Neither calculated nor measured, every value below is a machine-learned model's estimate of what the named method would find. Some random noise has been added.

With the estimated r2SCAN functional, the minimum segregation energy (interface minus semiconductor interior, at the most favourable site) for the W interstitial at the interface of Ge(100) with an overlayer of LaRu2 (relaxed from COD 1523459) (remark: an idealized interface) works out to -2.4 eV.
The table lists the estimated HSE06 Eb (neutral defects, > 0 is attractive) for Y on Zn's site next to interstitial Ni in ZnTe (F-43m) as about 1.0 eV.
As for Cl_C-N_C in cubic diamond (carbon), the pairing energy (> 0 is attractive) for neutral pair from neutral constituents with estimated HSE06 comes out at 5.7 eV.
We consider Bi on O's site next to Sc on Hf's site in monoclinic HfO2 (P21/c), for which the estimated HSE06 complex binding energy (neutral pair from neutral constituents, isolated defects minus complex) is 2.1 eV.
Estimated HSE06 | Bi on Ge's site next to interstitial Zn in diamond-cubic Ge (Fd-3m) | association energy for neutral pair from neutral constituents (isolated defects minus complex) | 0.6 eV
For the relaxed separation work of the Pt(111)/Al2SiO5(101) (andalusite type) interface with 5.3e14 F atoms per square centimetre (remark: this method failed a lab check: a work of adhesion's change between two substrates), estimated r2SCAN+rVV10 yields about 2.0 J m⁻².
For the work of adhesion (energy per area to part the interface into relaxed surfaces, leaving the impurity where the energy is lower) of Ru(0001) on BiOCl(001) (matlockite type) with H at a coverage of 0.21 ML trapped beneath the film (remark: not checked against measurements), estimated r2SCAN yields about 0.01 J m⁻².
The pair binding energy (isolated defects minus complex) for neutral pair from neutral constituents for the complex formed by substitutional silver on the boron site and the lithium interstitial (Ag(B)–Li(i)) in h-BN (P6_3/mmc, hexagonal), according to estimated HSE06, is 5.9 eV.
According to estimated HSE06, the association energy for neutral defects (positive means attraction) for interstitial Li next to interstitial S in zinc-blende SiGe (F-43m, an ordered alloy) equals about 0.6 eV.
What does estimated HSE06 give for the pairing energy for neutral pair from neutral constituents (energy cost of separating the pair) of a Mo dopant on a B site complexed with a N dopant on an As site in cubic boron arsenide (F-43m)? about 2.3 eV.
